Surrogate-model predictions

* cubic VN(100) grown on tetragonal MnGa(001): ML-estimated r2SCAN+rVV10 work of interfacial separation 3 J/m^2
* monoclinic TaON(100) grown on monoclinic YTaO4(001): ML-estimated r2SCAN+rVV10 work of interfacial separation 2.6 J/m^2